Surrogate-model predictions

formula & symmetry & case & theory & result \\
\hline
Al2O3 & R-3c & N interstitial in charge state +1, corundum & ML-r2SCAN & long-range migration barrier 2.75 eV \\
SiC & - & Fe_Si–V_Si complex in charge state 0, 4H & ML-predicted r2SCAN & migration enthalpy 4.53 eV \\
CdTe & F-43m & Ti on interstitial sites in the +2 charge state, zinc-blende & ML-estimated HSE06 & migration energy 1.05 eV \\
rock-salt TiN & - & Ta_N + V_N complex & surrogate r2SCAN & long-range migration barrier 3.82 eV \\
WS2 & P63/mmc & Pd interstitial, q = 0, bulk 2H & ML-r2SCAN & kinetic barrier to long-range diffusion 1.15 eV \\
β-Ga2O3 & - & diffusing Mn interstitials [+4] & ML-predicted r2SCAN & migration barrier 1.3 eV \\
ZnTe & F-43m & 0 state of the interstitial Co atom, zinc-blende & ML-estimated r2SCAN & hopping barrier for long-range diffusion 0.34 eV \\
wurtzite ZnO & - & Ni(i) [0] & estimated HSE06 & energy barrier for diffusion (excluding formation) 0.75 eV \\